Output of a DFT surrogate for known or invented materials (not simulated directly):

amorphous Pt72Al28 oxide by ML-r2SCAN+rVV10 (remark: a learned potential made the glass) → density 6.9 g/cc
amorphous Al63Nb20Hf17 oxide by ML-r2SCAN+rVV10 (remark: a learned potential made the glass) → density 4.9 g/cc
amorphous As37Te50Se13 by ML-r2SCAN+rVV10 (remark: a learned potential made the glass) → density 5.2 g/cc
amorphous Al50Bi38Te12 oxide by ML-r2SCAN+rVV10 (remark: a learned potential made the glass) → density 6.0 g/cc
amorphous Hf50Y32Al18 oxynitride with 35% N by ML-r2SCAN+rVV10 (remark: a learned potential made the glass) → density 7.3 g/cc
amorphous Hf57Al23P20 oxide by ML-r2SCAN+rVV10 (remark: a learned potential made the glass) → density 6.6 g/cc
amorphous GeSiSb (atomic ratio Ge:Si:Sb = 23:12:65) by ML-r2SCAN+rVV10 (remark: a learned potential made the glass) → density 5.6 g/cc
amorphous Al–Ta–Si–O (20 at.% Al, 9.1 at.% Ta, 6 at.% Si and 64.9 at.% O) by ML-r2SCAN+rVV10 (remark: a learned potential made the glass) → density 4.6 g/cc
amorphous La–Hf–Y–O–N (22.2 at.% La, 12.9 at.% Hf, 5.3 at.% Y, 44.7 at.% O and 14.9 at.% N) by ML-r2SCAN+rVV10 (remark: a learned potential made the glass) → density 7.0 g/cc
amorphous Cu70Si30 oxynitride with 60% N by ML-r2SCAN+rVV10 (remark: a learned potential made the glass) → density 4.6 g/cc
amorphous Y–B–O (23.6 at.% Y, 16.4 at.% B and 60 at.% O) by ML-r2SCAN+rVV10 (remark: a learned potential made the glass) → density 4.3 g/cc
amorphous GeTeSe (atomic ratio Ge:Te:Se = 17:43:40) by ML-r2SCAN+rVV10 (remark: a learned potential made the glass) → density 4.9 g/cc
amorphous FeAlSi (atomic ratio Fe:Al:Si = 58:24:18) by ML-r²SCAN (remark: a learned potential made the glass) → density 5.9 g/cc
amorphous FeZrB (atomic ratio Fe:Zr:B = 60:29:11) by ML-r²SCAN (remark: a learned potential made the glass) → density 7.1 g/cc
amorphous FeGeB (atomic ratio Fe:Ge:B = 57:8:35) by ML-r²SCAN (remark: a learned potential made the glass) → density 7.0 g/cc
amorphous B44La38Zr18 oxide by ML-r2SCAN+rVV10 (remark: a learned potential made the glass) → density 4.8 g/cc
amorphous La46Mg36Zr18 oxide by ML-r2SCAN+rVV10 (remark: a learned potential made the glass) → density 5.3 g/cc
amorphous Si–Sr–Al–O–N (27.5 at.% Si, 8.9 at.% Sr, 8 at.% Al, 15.6 at.% O and 40.1 at.% N) by ML-r2SCAN+rVV10 (remark: a learned potential made the glass) → density 3.3 g/cc
amorphous BaSe9 by ML-r2SCAN+rVV10 (remark: a learned potential made the glass) → density 4.5 g/cc
amorphous CaFeZrB (atomic ratio Ca:Fe:Zr:B = 52:17:14:17) by ML-r²SCAN (remark: a learned potential made the glass) → density 2.7 g/cc
amorphous B–Si–Al–Ba–O (12.3 at.% B, 9.9 at.% Si, 8.7 at.% Al, 8.7 at.% Ba and 60.2 at.% O) by ML-r2SCAN+rVV10 (remark: a learned potential made the glass) → density 3.3 g/cc
amorphous S49Al30B21 oxynitride with 25% N by ML-r2SCAN+rVV10 (remark: a learned potential made the glass) → density 2.9 g/cc
amorphous Si–La–Li–O (22.3 at.% Si, 10.8 at.% La, 4.1 at.% Li and 62.8 at.% O) by ML-r2SCAN+rVV10 (remark: a learned potential made the glass) → density 3.8 g/cc
amorphous La55Hf29Zr10Si6 oxynitride with 16% N by ML-r2SCAN+rVV10 (remark: a learned potential made the glass) → density 6.9 g/cc
amorphous Sb27Ge26Te32S15 by ML-r2SCAN+rVV10 (remark: a learned potential made the glass) → density 5.3 g/cc
amorphous SbSeS (atomic ratio Sb:Se:S = 25:59:16) by ML-r2SCAN+rVV10 (remark: a learned potential made the glass) → density 4.6 g/cc
amorphous GeAsTeS (atomic ratio Ge:As:Te:S = 18:18:23:41) by ML-r2SCAN+rVV10 (remark: a learned potential made the glass) → density 3.9 g/cc
amorphous ZrW (atomic ratio Zr:W = 78:22) by ML-r²SCAN (remark: a learned potential made the glass) → density 8.6 g/cc
amorphous Y–Al–Mg–O–N (35.3 at.% Y, 3.3 at.% Al, 2.5 at.% Mg, 56 at.% O and 2.9 at.% N) by ML-r2SCAN+rVV10 (remark: a learned potential made the glass) → density 4.9 g/cc
amorphous Al84Pd16 oxide by ML-r2SCAN+rVV10 (remark: a learned potential made the glass) → density 3.8 g/cc
amorphous In–Zn–Mg–Ga–O (25.2 at.% In, 8.5 at.% Zn, 4.7 at.% Mg, 4.3 at.% Ga and 57.4 at.% O) by ML-r2SCAN+rVV10 (remark: a learned potential made the glass) → density 6.2 g/cc
amorphous MgSiTeSe (atomic ratio Mg:Si:Te:Se = 22:14:52:12) by ML-r2SCAN+rVV10 (remark: a learned potential made the glass) → density 4.4 g/cc